Estimates, from a fitted model

# ML-estimated band gap [eV]; ML-estimated θ_D [kelvins]; ML-estimated bulk modulus B [GPa]
Ga2SiTe3 is 1.10, 183, 26.8
GeS1.5Se0.5 is 2.84, 201, 16.4
silver iodide Ag2I is 1.74, 125, 35.1
LiCdB0.95Al0.05O3 is 4.12, 416, 92
NaGa2AgSe4 (I-42d) is 2.05, 189, 41.8
Mg2IrS6 is 1.78, 374, 83
InAg(SSe3)2 is 1.77, 166, 24.2
Ag3H6O14ScSe4 is 3.73, 248, 33.3
sodium lanthanum lead oxide NaLa5PbO9 is 3.85, 332, 98
LiSmP2H4CO7 is 6.63, 389, 42.0
Na2MnSi2Se6 (I4/mcm) is 2.32, 196, 25.9
Cu3P0.94As0.06Se4 is 1.38, 262, 74
BaNa1.85Ag0.15SnS4 is 2.89, 233, 31.1
Mg2Ta2MnO8 is 3.34, 463, 155
BAsSe4 is 1.70, 174, 17.7
Hf0.03Zr0.97GeO4 is 5.56, 613, 237